Values estimated by a neural network for real and hypothetical materials:

## Bi (0001) in contact with Ti-ended Ti₂SC (0001)
ML-r²SCAN+rVV10 results
remark: this method failed a lab check
interfacial cleavage energy: 1.96 J/m^2

## Mo(110) on ScPO4(100) (zircon structure)
ML-r²SCAN+rVV10 with HSE06 band edges results
n-type Schottky barrier: 1.97 eV

## crystalline Ir₃Ru deposited on a-HfO₂, interfacial oxygen 7 nm⁻²
ML-DFT-r2SCAN results
remark: a learned potential made the glass
ideal work of separation with unrelaxed surfaces: 1.63 J/m^2

## C12H20Cl2N2O2Pd [P21]
ML-r²SCAN+rVV10 results
hole mass: 17.2 m_e